# Learned estimates of DFT results for materials that may not exist (not calculations)

Q: What does ML-r2SCAN with HSE06 band edges give for a N atom occupying a S lattice site in orthorhombic CaIn₄S₇ (No. 31) (remark: further charges may be stable)?
A: The acceptor level (0/-1) above Ev is 1.06 eV.

Q: What does ML-r2SCAN+rVV10 give for SrF₂ (110)/cubic HfO₂ (110) (remark: this method failed a lab check)?
A: The work of separation per unit area is 1.60 J/m^2.

Task: estimate the ML-r2SCAN with HSE06 band edges result for NbAu₂ in contact with α-Ga₂O₃ (0001) (remark: this method failed a lab check).
Answer: n-type barrier height 0.55 eV

Task: estimate the ML-r²SCAN result for triclinic ScGaP₂ (No. 1).
Answer: ε∞ (r2SCAN) 11.1

Task: estimate the ML-r²SCAN result for monoclinic Y₃Sc₂S₇ (No. 12).
Answer: estimated band gap 0.00 eV

Q: What does ML-r2SCAN+rVV10 give for amorphous 82SnO₂–18ZnO (mol%) (remark: a learned potential made the glass)?
A: The formation energy per atom is -1.72 eV atom⁻¹.

Task: estimate the ML-HSE06+SOC result for the Al₀.₁₂₅In₀.₈₇₅P–Cd₀.₀₆₂₅Mg₀.₉₃₇₅S₀.₇₅Se₀.₂₅ heterointerface, (001) orientation, at the in-plane lattice constant of ZnSe (remark: this method failed a lab check).
Answer: conduction band offset (Cd₀.₀₆₂₅Mg₀.₉₃₇₅S₀.₇₅Se₀.₂₅ relative to In₀.₈₇₅Al₀.₁₂₅P) 0.43 eV

Q: What does ML-r2SCAN+rVV10 give for amorphous 45.5SnO₂–13.6Al₂O₃–20.5TeO₂–20.5ZnO (mol%) (remark: a learned potential made the glass)?
A: The density ρ is 5.56 g/cc.

Task: estimate the ML-r2SCAN+rVV10 result for Zr₂Ni (110)/InGaSb₂ (001) [zincblende (100)] (remark: this method failed a lab check).
Answer: work of separation per unit area 2.72 J/m^2

Task: estimate the ML-r2SCAN+U result for triclinic Bi₂AlGaO₆ (No. 1).
Answer: electron effective mass 0.46 m_e

Q: What does ML-r2SCAN with hybrid band edges give for the a-Zr₀.₈Si₀.₂O₁.₂–4H-SiC interface (remark: a learned potential made the glass; this method failed a lab check)?
A: The conduction band offset (Zr₀.₈Si₀.₂O₁.₂ relative to 4H-SiC) is 0.40 eV.

Q: What does ML-HSE give for the (201̄) face of monoclinic SrMg₂V₆Po₃O₂₄ (No. 12) (from the bulk band edges)?
A: The valence band maximum below the vacuum level is 8.65 eV.